Output of a DFT surrogate for known or invented materials (not simulated directly).

A vacancy on the O sublattice in K$_{2}$Li$_{2}$SiO$_{4}$ (P-1) was studied in ML-r2SCAN with HSE06 band edges (remark: further charges may be stable), where its transition level above valence band (+1/0) equals 2.9 eV.
Within ML-r2SCANh, Co4Bi2WO11 (P2/m) is found to have an estimated band gap of 1.7 eV.
Within ML-r²SCAN, Nb$_{2}$Cr$_{2}$Au$_{3}$ intermetallic (C2/m) is found to have an estimated band gap of 0.0 eV.
Within ML-r2SCAN+rVV10 with HSE06 band edges, tetragonal bismuth oxybromide (001) covered by tetragonal strontium molybdate (001) is found to have a valence offset (film less substrate) of -0.3 eV.
A (311) slab of SrNbNi$_{2}$ intermetallic (Fm-3m) was studied in ML-r²SCAN, where its surface energy equals 0.7 J/m2.
Within ML-r²SCAN, MoNi3 on H-terminated diamond(111) is found to have an interface energy of 1.4 J/m².
Ge on In's site in Na3Tm2InSe6 (C2/m) was studied in ML-HSE (remark: further charges may be stable; 4f levels left out), where its transition level above valence band (+1/0) equals 1.0 eV.
BaCaSn$_{2}$ intermetallic (Amm2) was studied in ML-r²SCAN, where its plasma frequency equals 2.1 eV.
Within ML-r²SCAN, ZrAg$_{4}$ZnAl$_{2}$ intermetallic (R-3m) is found to have an estimated band gap of 0.0 eV.
the La$_{2}$SGeO$_{6}$ (31-2) surface (C2/m) was studied in ML-r²SCAN, where its surface energy equals 0.5 J/m2.
LiBaAs (P-6m2) was studied in ML-r2SCAN+rVV10, where its mean lattice thermal conductivity with one isotope of each element at 300 K by the Boltzmann equation in r2SCAN equals 4 W/(m K).
orthorhombic aluminum titanate (010) covered by tetragonal Cu$_{2}$ZnSiTe$_{4}$ (110) was studied in ML-r2SCAN+rVV10 with HSE06 band edges, where its valence offset (film less substrate) equals 3.8 eV.
HgPtSe2Br2 (Fmm2) was studied in ML-r2SCAN+rVV10, where its bulk modulus equals 31 GPa.
Within ML-r2SCAN+rVV10, amorphous Zn66Zr23Bi6Ga5 oxide (remark: a learned potential made the glass) is found to have a formation energy of -2.2 eV/atom.
Within ML-r2SCAN+rVV10, Tc$_{2}$Ge$_{7}$Sb$_{7}$MoOs$_{7}$ (P1) is found to have an energy of formation of 0.0 eV/atom.
Within ML-r2SCAN+rVV10, without spin-orbit coupling, averaged at 300 K, over all directions, Hf$_{2}$TiSe$_{6}$ (hafnium titanium selenide) (C2/m) is found to have a mean hole mass of 0.4 mₑ.
amorphous Sb31Te69 was studied in an ML model of a learned potential, where its density equals 6.1 g/cm³.
the hafnium nitride (100)–monolayer titanium trisulfide interface was studied in ML-r2SCAN+rVV10, where its unrelaxed work of separation equals 3.5 J/m².
Zn$_{5}$P$_{4}$ (zinc phosphide) (P6$_{3}$/mmc) was studied in ML-r²SCAN, where its shear modulus equals 35 GPa.
Within ML-r²SCAN, a (11-23) slab of La$_{2}$Co$_{3}$Si (lanthanum cobalt silicide) (R-3m) is found to have a work function of 2.8 eV.
Within ML-r²SCAN, the SrSnPF (114) surface (P4/nmm) (from the bulk band edges) is found to have an ionization energy of 3.6 eV.
Tl(0001) on KCl(110) (rock salt structure) was studied in ML-r2SCAN+rVV10 (remark: this method failed a lab check), where its work of separation equals 0.3 J/m².
Within ML-r²SCAN, a dilute Zr impurity in fcc Co is found to have a heat of solution from its element of 0.3 eV.
Within ML-r2SCAN+rVV10, the LaTa$_{3}$W$_{2}$MoS$_{12}$ (001) surface (P-1) (from the bulk band edges) is found to have an ionization energy of 2.9 eV.
SrCrN$_{2}$ (strontium chromium nitride) (Cmce) was studied in ML-r²SCAN, where its plasma frequency equals 1.0 eV.
Within ML-r2SCANh, Cs$_{4}$SrHg$_{3}$F$_{12}$ (cesium strontium mercury fluoride) (Im-3m) (remark: without LO-TO splitting) is found to have a top optical phonon of 456 cm-1.
I4/mcm KN3(112) on R-3m RbLuS2(0001) was studied in ML-r2SCAN+rVV10 with HSE06 band edges, where its valence offset (film less substrate) equals -1.9 eV.
the LaIn$_{x}$Lu$_{1-x}$O$_{3}$ (x = 0.25)/yttrium scandate heterojunction, coherently strained to (001)-oriented LaScO$_{3}$ was studied in an ML model of a dielectric-dependent hybrid + spin-orbit coupling (remark: this method failed a lab check), where its electron barrier from the first layer into the second equals 0.0 eV.
Within ML-r²SCAN, HgP2 (Pna21) is found to have an estimated band gap of 1.5 eV.
the Mg$_{2}$GeSiN$_{4}$ (100) surface (P2$_{1}$) (from the bulk band edges) was studied in ML-HSE, where its ionization energy equals 6.1 eV.
selenium in copper at 900 K was studied in ML-r²SCAN, where its free energy of segregation to grain boundaries equals -0.8 eV.
MgPt intermetallic (P4/mmm) was studied in ML-GGA-PBEsol, where its phonon-limited resistivity at 300 K equals 3.0 μΩ cm.